Rough figures, taken from calculations and perturbed at random.

Our approximate dielectric-dependent hybrid + spin-orbit coupling estimate of the hole barrier from the first layer into the second for the barium titanate–strontium stannate heterointerface, (001) orientation, at the in-plane lattice constant of SrSnO3 is about 1.0 eV.
The approximate dielectric-dependent hybrid + spin-orbit coupling value of the hole barrier from the first layer into the second for the LaAl0.5Sc0.5O3–KNb0.75Sb0.25O3 heterointerface, (001) orientation, at the in-plane lattice constant of LaAl0.5Sc0.5O3 is 0.4 eV.
In this work, the hole barrier from the first layer into the second for GaSb/Hg0.3125Zn0.6875Se0.5Te0.5 on GaSb(110) at the approximate HSE06 + spin-orbit coupling level is about 0.55 eV.
At the approximate HSE06 + spin-orbit coupling level, the hole barrier from the first layer into the second for In0.25Al0.75P/Ge on GaAs(110) is about -1.4 eV.
For reference, the approximate HSE06 + spin-orbit coupling hole barrier from the first layer into the second for In0.0625Ga0.9375As0.6875P0.3125/AlAs0.75P0.125Sb0.125 on GaAs(001) is about 0.29 eV.
System: the β-AlIn0.5Ga0.5O3–β-Ga2O3 heterointerface, (001) orientation, at the in-plane lattice constant of β-AlIn0.5Ga0.5O3 (remark: this method failed a lab check: barrier for holes); functional: approximate dielectric-dependent hybrid + spin-orbit coupling; hole barrier from the first layer into the second: 0.2 eV.
Approximate HSE06 + spin-orbit coupling predicts the hole barrier from the first layer into the second for the Hg0.4375Mg0.5625S–Cd0.1875Mg0.8125Se heterointerface, (001) orientation, at the in-plane lattice constant of InP to be 0.2 eV.
